{"formula": "orthorhombic ordered Cd0.75Mg0.25Se", "sg": "Pmm2", "xc": "ML-r2SCAN+rVV10", "bulk modulus [GPa]": 52}
{"formula": "trigonal Ni1 O16 Sb2 V4 Zn1", "sg": "P-3m1", "xc": "ML-r2SCAN+U", "bulk modulus [GPa]": 96}
{"formula": "monoclinic Ge2 Hg1 Na2 S6", "sg": "Cc", "xc": "ML-r2SCAN meta-GGA", "bulk modulus [GPa]": 25.0}
{"formula": "monoclinic Sb3 Sm1 Te6", "sg": "P21/m", "xc": "ML-r2SCAN+rVV10", "bulk modulus [GPa]": 29.2}
{"formula": "tetragonal ordered Sc0.25Al0.75N", "sg": "I-42m", "xc": "ML-r2SCAN meta-GGA", "bulk modulus [GPa]": 187}
{"formula": "orthorhombic N4 O1 S1 Sc3 Si8", "sg": "Fmmm", "xc": "ML-r2SCAN meta-GGA", "bulk modulus [GPa]": 122}
{"formula": "triclinic As3 Bi2 Hf2 Te3 Zr2", "sg": "P-1", "xc": "ML-r2SCAN+rVV10", "bulk modulus [GPa]": 52}
{"formula": "rhombohedral B4 Mo8 Ni6 Rh1", "sg": "R-3", "xc": "ML-r2SCAN meta-GGA", "bulk modulus [GPa]": 279}
{"formula": "tetragonal gadolinium cobalt aluminum germanide Gd2CoAl4Ge2", "sg": "I4/mmm", "xc": "ML-r2SCAN meta-GGA", "bulk modulus [GPa]": 94}
{"formula": "triclinic Cu1 Ir8 La16 Ni7 O48", "sg": "P-1", "xc": "ML-r2SCAN+U", "bulk modulus [GPa]": 168}
{"formula": "tetragonal zirconium manganese iron phosphide ZrMnFeP2", "sg": "I-4m2", "xc": "ML-r2SCAN+rVV10", "bulk modulus [GPa]": 201}
{"formula": "rhombohedral As1 In3 S6", "sg": "R3m", "xc": "ML-r2SCAN+rVV10", "bulk modulus [GPa]": 42.8}